Estimates, from a fitted model

As discussed, the ML-estimated band gap E_g of In₂ZrS₅ is 1.44 eV.
fwiw the ML-estimated band gap of WS₁.₇₆Se₀.₂₄ is 2.48 eV
Right, the ML-estimated highest phonon frequency of CePdP₂ is 345 cm⁻¹.
SrAs₄ (ML-estimated bandgap: 1.14 eV)
Right, the ML-estimated fundamental band gap of KZn₄N₃ is 2.6 eV.
The ML-estimated highest phonon frequency of LiCeO₂ at room temperature is 540 cm⁻¹.
K2Hg2CO5 is described by an ML-estimated thermal conductivity of 1.10 W/(m K).
Product: TiC₂ (P6₄22)
ML-estimated bulk modulus: 227 GPa
Assume the ML-estimated C12 of NaCdF₃ is 45.4 GPa.
The ML-estimated modulus of elasticity of Gd₂Mn₃Ni₉P₇ is of order 199 GPa.
props['Rb₂Cd₃SnAs₄']['ML-estimated longitudinal wave velocity'] = '3.33 km/s'
In LaTiPO the ML-estimated Debye temperature is 270 K at room temperature.